Estimates for ideal, clean interfaces

P6222 NbSi2(10-10) on P63/mmc Lu(10-10)
functional: ML-estimated r2SCAN+rVV10
W_sep: 3.7 J m⁻²

hexagonal Nd(0001)/orthorhombic Pd₂B(110)
functional: ML-estimated r2SCAN+rVV10
W_sep: 3 J m⁻²

P21/m HfTe3(001) on P21/c Pd7Se2(001)
functional: ML-estimated r2SCAN+rVV10
W_sep: 1.1 J m⁻²

tetragonal CdSiAs₂(110)/tetragonal ZnGeAs₂(110)
functional: ML-estimated r2SCAN+rVV10
W_sep: 1.5 J m⁻²